| Compound | Symmetry | Case | Method | Remark | Result |
|---|---|---|---|---|---|
| Ba2PtNiN2 | Pmmm | - | ML-r2SCAN meta-GGA | - | E_f -0.67 eV/atom |
| ZrSi/AlN(0001) interface | - | - | ML-r2SCAN meta-GGA | - | interfacial energy 2.27 J/m² |
| LiLuTe2(0001) | R-3m | - | ML-r2SCAN meta-GGA | - | ionization potential 4.03 eV |
| MgAu2O4 | I41/a | Sb-on-O substitution (SbO) | ML-r²SCAN with HSE06 band edges | further charges may be stable | charge-state transition level (0/-) referenced to the VBM 2.34 eV |
| Na3SiO3(OH)·H2O | P21/c | - | ML-r2SCAN meta-GGA | - | hole eff. mass 17.6 m_e |
| Rb14AmCO9F3 | P-62m | - | ML-r2SCAN meta-GGA | - | estimated band gap 0.64 eV |
| Cs8(NO2)(N3)7 | P42cm | - | ML-r2SCAN meta-GGA | - | E_f -0.31 eV/atom |
| Be2Ga2SnO7 | Cmc21 | - | ML-r2SCAN meta-GGA | - | static relative permittivity 9.8 |
| TaPd3/InAlAs2(001) interface | - | - | ML-r2SCAN meta-GGA | - | interfacial energy 0.59 J/m² |
| K3NdPaGaFe2O10 | P21 | K and Fe on each other's sites, charge: 0 | ML-r2SCAN meta-GGA | - | swap energy ΔE_swap for two nearby atoms 2.76 eV |
| AuGa2/β-Ga2O3(010) interface | - | - | ML-r²SCAN with HSE06 band edges | this method failed a lab check | n-type SBH 0.65 eV |
| Bi3InO6 | R-3 | Br on O's site, in the growth that favours it most | ML-r²SCAN with HSE06 band edges | further charges may be stable | formation energy with the Fermi level at midgap 1.79 eV |
| single-layer SnS supported on VN(100) | - | - | ML-r²SCAN+rVV10 | - | energy per unit area to separate the interface into unrelaxed slabs 0.66 J/m² |
| crystalline WZrN2 on amorphous SiO2 | - | - | ML-r2SCAN meta-GGA | a learned potential made the glass; this method failed a lab check | effective gate work function φm,eff 4.40 eV |
| amorphous aluminum germanium tantalum oxynitride (Al0.55Ge0.37Ta0.08O1.284N0.321) | - | - | ML-r2SCAN meta-GGA | a learned potential made the glass | formation energy per atom (ΔEf) -2.33 eV/atom |
| SrYSc6In14Ir | P1 | - | ML-r2SCAN meta-GGA | - | bulk elastic modulus 64 GPa |
| Au(001)/LaB6(111) (calcium hexaboride structure) interface | - | - | ML-r²SCAN+rVV10 | this method failed a lab check | work of interfacial separation per unit area 1.80 J/m² |
| KTaO3/Ba0.5Sr0.5Zr0.25Ti0.75O3 on LaGaO3(001) | - | - | an ML model of a dielectric-dependent hybrid with spin–orbit coupling | this method failed a lab check | CBO (Ba0.5Sr0.5Zr0.25Ti0.75O3 relative to KTaO3) 0.00 eV |
| β-AlGaO3/β-AlxIn1−xGaO3 (x = 0.75) heterojunction on a (−201) β-Al0.5Ga1.5O3 substrate | - | - | an ML model of a dielectric-dependent hybrid with spin–orbit coupling | this method failed a lab check | VBO (β-AlGaO3 relative to β-Al0.75In0.25GaO3) -0.28 eV |
| ScMgNi4(100) | F-43m | - | ML-r2SCAN meta-GGA | - | surface energy γ 2.02 J/m² |
| AlxGa1−xSb (x = 0.5)/AlAs heterojunction on a (110) InP substrate | - | - | ML-HSE06 with spin–orbit coupling | this method failed a lab check | VBO (Al0.5Ga0.5Sb relative to AlAs) 1.17 eV |
| amorphous S0.72Ge0.16Si0.12 | - | - | an ML model of a learned potential | - | density ρ 1.99 g/cm^3 |
| RuSb/F-terminated diamond(111) interface | - | - | ML-r²SCAN with HSE06 band edges | this method failed a lab check | n-type SBH 1.10 eV |
| amorphous silicon zirconium aluminum boron oxynitride (Si0.39Zr0.27Al0.24B0.1O1.242N0.392) | - | - | ML-r2SCAN meta-GGA | a learned potential made the glass | dielectric constant κ (static) 10.2 |